crystal	space group	case	functional	remark	result
tetragonal ordered LiHg₀.₅Zn₀.₅I₂(102)	I4̄2m, No. 121	-	ML-DFT (r2SCAN)	-	surface energy 0.11 J/m^2
CuZn(110) on top of PbF₂(110) (fluorite structure)	-	-	ML-r2SCAN+rVV10 with HSE06 band edges	-	n-type Schottky barrier height 2.33 eV
non-crystalline 63.6Ga₂O₃–13.6In₂O₃–18.2ZnO–4.5Al₂O₃ (mol%)	-	-	ML-r2SCAN+rVV10	a learned potential made the glass	formation energy per atom (E_form) -2.00 eV atom⁻¹
triclinic Ru₃Al₂Si₃	P1̄, No. 2	Si-on-Al antisite (Si_Al), growth conditions giving the lowest defect formation energy	ML-r2SCAN with HSE06 band edges	further charges may be stable	formation energy ΔEf with the Fermi level at the center of the bandgap 0.38 eV